Values estimated by a neural network for known or invented materials (not first-principles results):

Q: What does an ML model of a dielectric-dependent hybrid with spin–orbit coupling give for a β-AlInxGa1−xO3 (x = 0.25)/β-(AlxGa1−x)2O3 (x = 0.75) heterostructure, (010) orientation, at the in-plane lattice constant of β-Al1.25Ga0.75O3 (remark: this method failed a lab check)?
A: The conduction band step from β-AlIn0.25Ga0.75O3 to β-Al1.5Ga0.5O3 is 1.00 eV.

Task: estimate the ML-r²SCAN+rVV10 result for non-crystalline (HfO2)0.547(Ga2O3)0.247(Al2O3)0.087(ZrO2)0.12 (remark: a learned potential made the glass).
Answer: Young's modulus (Y) 134 GPa

Q: What does ML-r²SCAN give for MgInAg (space group P63/mmc)?
A: The Drude plasma frequency is 7.31 eV.

Task: estimate the ML-r²SCAN with HSE06 band edges result for ScSe deposited on Ge(111) (remark: this method failed a lab check).
Answer: n-SBH 0.57 eV

Q: What does ML-r²SCAN+rVV10 give for 1L WS2 in contact with Bi(0001)?
A: The work of adhesion W_adh for rigid separation is 0.28 J/m².

Q: What does ML-r²SCAN+D3 give for non-crystalline Ge25As7Sb20Se48 (remark: a learned potential made the glass)?
A: The estimated band gap excluding tail states is 1.34 eV.

Q: What does ML-r²SCAN+U give for monoclinic Hf2MgNi6PdO12 (space group P2_1/c)?
A: The formation enthalpy is -2.01 eV atom⁻¹.

Q: What does ML-r²SCAN give for a neutral Bi vacancy in BiCdO2Br (space group P21/m) (Bi-rich)?
A: The defect formation energy is 6.31 eV.